## CuMgS$_{3}$Sc (R3m), $\mathrm{N_{S}}$
an ML model of the study of a defect (r2SCAN+rVV10, against HSE06's band edges) results
remark: further charges may be stable
E$_{f}$(defect) at E$_{F}$ = (E$_{V}$ + E$_{C}$)/2 for the most favorable chemical potentials: 1.5 eV

## aluminium metaborate (Pca2$_{1}$), $\mathrm{H_{i}}$
an ML model of the study of a defect (r2SCAN, against HSE06's band edges) results
remark: further charges may be stable
E$_{f}$(defect) at E$_{F}$ = (E$_{V}$ + E$_{C}$)/2 for the most favorable chemical potentials: 2.0 eV

## dirhodium trioxide(II), $\mathrm{Cl_{O}}$, at the chemical potential limit most favorable to the defect
ML-r2SCAN with HSE06 band edges results
remark: further charges may be stable
ΔH$_{f}$ (E$_{F}$ = E$_{VBM}$ + E$_{g}$/2): 2.5 eV

## Cu2MgSiTeSe3 (Cm), Zn on Cu's site, in the growth that favours it most
ML-r2SCAN with HSE06 band edges results
remark: further charges may be stable
ΔH$_{f}$ (E$_{F}$ = E$_{VBM}$ + E$_{g}$/2): 0.8 eV

## ordered In$_{0.875}$Al$_{0.125}$Sb (F$\bar{4}$3m), $\mathrm{Ni_{Sb}}$
an ML model of the study of a defect (r2SCAN+rVV10, against HSE06's band edges) results
remark: further charges may be stable
E$_{f}$(defect) at E$_{F}$ = (E$_{V}$ + E$_{C}$)/2 for the most favorable chemical potentials: 2.3 eV

## gallium sesquiselenide (Cc), $\mathrm{As_{Se}}$
an ML model of the study of a defect (r2SCAN, against HSE06's band edges, with one trapped carrier's self-interaction removed) results
remark: further charges may be stable
E$_{f}$(defect) at E$_{F}$ = (E$_{V}$ + E$_{C}$)/2 for the most favorable chemical potentials: 0.6 eV

## Sr4Bi2O (I4mm), Cu on Bi's site
an ML model of the study of a defect (r2SCAN+rVV10, against HSE06's band edges, with one trapped carrier's self-interaction removed) results
remark: further charges may be stable
E$_{f}$(defect) at E$_{F}$ = (E$_{V}$ + E$_{C}$)/2 for the most favorable chemical potentials: 1.6 eV

## Ag$_{2}$As$_{2}$O$_{9}$U (Pmmn), $\mathrm{H_{i}}$, at the chemical potential limit most favorable to the defect
ML-r2SCAN with HSE06 band edges results
remark: further charges may be stable
ΔH$_{f}$ (E$_{F}$ = E$_{VBM}$ + E$_{g}$/2): 0.6 eV

## lithium tellurite (P$\bar{1}$), $\mathrm{V_{O}}$, at the chemical potential limit most favorable to the defect
ML-r2SCAN with HSE06 band edges results
remark: further charges may be stable
ΔH$_{f}$ (E$_{F}$ = E$_{VBM}$ + E$_{g}$/2): 1.5 eV

## Ag2LaPO4 (P1), Zr on La's site
an ML model of the study of a defect (r2SCAN, against HSE06's band edges) results
remark: further charges may be stable
E$_{f}$(defect) at E$_{F}$ = (E$_{V}$ + E$_{C}$)/2 for the most favorable chemical potentials: 2.1 eV

## gallium monoarsenide (F$\bar{4}$3m), gallium-site vanadium, at the chemical potential limit most favorable to the defect
ML-r2SCAN with HSE06 band edges results
remark: further charges may be stable
ΔH$_{f}$ (E$_{F}$ = E$_{VBM}$ + E$_{g}$/2): 1.3 eV

## BO$_{2}$SeY (Cmc2$_{1}$), $\mathrm{C_{O}}$, at the chemical potential limit most favorable to the defect
ML-r2SCAN with HSE06 band edges results
remark: further charges may be stable
ΔH$_{f}$ (E$_{F}$ = E$_{VBM}$ + E$_{g}$/2): 3.3 eV

## BaMg$_{3}$N$_{4}$Ti (Cm), $\mathrm{Y_{Ti}}$, at the chemical potential limit most favorable to the defect
ML-r2SCAN with HSE06 band edges results
remark: further charges may be stable
ΔH$_{f}$ (E$_{F}$ = E$_{VBM}$ + E$_{g}$/2): 1.4 eV

## boron nitride (F$\bar{4}$3m), $\mathrm{Ge_{N}}$, at the chemical potential limit most favorable to the defect
ML-r2SCAN with HSE06 band edges results
remark: further charges may be stable
ΔH$_{f}$ (E$_{F}$ = E$_{VBM}$ + E$_{g}$/2): 8.7 eV

## As$_{3}$IrO$_{9}$ (P$\bar{1}$), $\mathrm{V_{Ir}}$, at the chemical potential limit most favorable to the defect
ML-r2SCAN with HSE06 band edges results
remark: further charges may be stable
ΔH$_{f}$ (E$_{F}$ = E$_{VBM}$ + E$_{g}$/2): 1.8 eV

## silicon(IV) oxide (P3$_{1}$21), $\mathrm{Li_{i}}$, at the chemical potential limit most favorable to the defect
ML-r2SCAN with HSE06 band edges results
remark: further charges may be stable
ΔH$_{f}$ (E$_{F}$ = E$_{VBM}$ + E$_{g}$/2): -0.4 eV